Surrogate-model predictions

Formula	Method	Remark	W<sub>sep</sub> [J/m2]
CdP<sub>2</sub>(110) (Pna2<sub>1</sub>)/BiTaO<sub>4</sub>(010) (Pnna) junction	ML-predicted r2SCAN+rVV10	-	0.8
PtCoO<sub>2</sub>(0001) (R-3m)/Sr<sub>3</sub>BiN(110) (Pm-3m) junction	ML-predicted r2SCAN+rVV10	this method failed a lab check: work of separation	2.9
TiSi<sub>2</sub>(021) (Cmcm)/Sr<sub>2</sub>NBr(10-14) (R-3m) junction	ML-predicted r2SCAN+rVV10	this method failed a lab check: work of separation	1.1
Ag<sub>3</sub>Sn(001) (Pmmn)/NdRhO<sub>3</sub>(011) (Pnma) junction	ML-predicted r2SCAN+rVV10	this method failed a lab check: work of separation	1.8